Task: estimate the ML-r2SCAN with HSE06 band edges result for the Sc_Ce defect in ceria in Fm-3m, No. 225 (in the growth regime where the defect forms most readily) (remark: further charges may be stable).
Answer: energy of defect formation with the Fermi level at the gap centre 1.47 eV